Output of a DFT surrogate for real and hypothetical materials (not simulated directly):

ZrPd8Zn2 (space group C2/m, monoclinic)
functional: ML-r2SCAN
unscreened plasma frequency: 3.4 eV

lithium holmium tetraphosphate (space group P321, trigonal)
functional: ML-r2SCAN
hole effective mass mh*: 11 m₀

LuCrCoSi2 (space group P4/nmm, tetragonal)
functional: ML-r2SCAN
estimated band gap: 0.0 eV

Cmcm CaSO4(010) on I4/mmm Sr4As2O(001)
functional: ML-r2SCAN+rVV10 with HSE06 band edges
valence band lineup (CaSO4 measured from Sr4As2O): -4.9 eV

amorphous germanium-silicon-selenium (30 at.% Ge, 5 at.% Si and 65 at.% Se)
functional: ML-HSE06
remark: a learned potential made the glass
estimated E_gap (excl. tail states): 2.2 eV

BaCoPuO5 (space group C2/c, monoclinic)
functional: ML-r2SCAN+U
hole effective mass mh*: 4 m₀

BaPd(010)/HfB2(0001) stack, lattice match 3
functional: ML-r2SCAN+rVV10
remark: this method failed a lab check
work of separation: 2.4 J m⁻²

Hf2TiFe6Cu2Au (space group Fmmm, orthorhombic)
functional: ML-r2SCAN
estimated band gap: 0.0 eV

Y3MnPd12 (space group P4/mmm, tetragonal)
functional: ML-r2SCAN
unscreened plasma frequency: 3.8 eV

caustic potash (space group Cmc2_1, orthorhombic), (010) facet, from the bulk band edges
functional: ML-r2SCAN
ionization potential: 4.0 eV

NH4AsO2 (space group P21/c)
functional: ML-r2SCAN and r2SCAN+rVV10
ε∞: 3.1

tetragonal In₂GeSe (space group I-42d), samarium dopant on an indium site, growth conditions giving the lowest defect formation energy
functional: ML-r2SCAN+rVV10 with HSE06 band edges
remark: further charges may be stable
energy of defect formation with the Fermi level at the gap centre: 2.1 eV

GaP (space group P21/c), (110) surface
functional: ML-r2SCAN
ionization potential: 5.5 eV

Bi in the Pt matrix (T = 900 K)
functional: ML-r2SCAN
grain-boundary segregation free energy ΔG_seg: -0.7 eV

hexagonal La(0001)/Ag3PS4(010) stack
functional: ML-r2SCAN+rVV10
remark: this method failed a lab check
work of separation: 2.8 J m⁻²

CaSi2Sb (space group P2_1/m, monoclinic), (013) facet
functional: ML-BEEF-vdW, on RPBE's structures
BEEF-vdW-computed energy of adsorption for CO: -0.6 eV